Estimates, from a fitted model

For each compound: ML-estimated room-temperature thermal conductivity [W m⁻¹ K⁻¹]; ML-estimated formation enthalpy [eV/atom]; ML-estimated bulk modulus [gigapascals]
K3GaP2 = 1.65, -0.57, 22.6
PdSbSn = 16.6, -0.44, 95
Ba2GeS2O2 = 1.35, -2.32, 48.2
CaNa4SO6 = 1.90, -2.26, 52
Ga6B2As2Se6O11 = 1.87, -1.54, 39.9
NaAg9Sb3PO15 = 0.97, -1.11, 90
BClO = 5.2, -1.89, 10.4
Sr3Zr2O7 = 2.60, -3.56, 138
InGaO2 = 6.2, -1.72, 111
Hf6OsBi2 (P-62m, no. 189) = 9.0, -0.46, 128
Mn2SiP6Se19 = 1.93, -0.30, 24.2
Ag3GeP7 = 1.56, -0.09, 69
NaPrGe2O6 (P21/c, no. 14) = 2.23, -2.52, 91
GeSb6Se10 = 0.73, -0.26, 38.0
Ce0.75Pr0.25P = 2.10, -1.70, 85
Ca4SiP4 = 2.54, -1.18, 58
KAgBr2 = 0.67, -1.26, 22.8
ZnSnP1.38As0.62 = 3.63, -0.29, 68
SrK2Bi2 = 0.85, -0.68, 20.3
Li2PbCl6 = 0.90, -1.40, 20.1
KCr2Te4 = 1.82, -0.57, 34.6
Ba2Ca2Si3H4O12 = 1.62, -2.81, 68
Mg3In2P4 = 3.10, -0.55, 58
SrIn2GeS6 = 0.91, -1.05, 39.3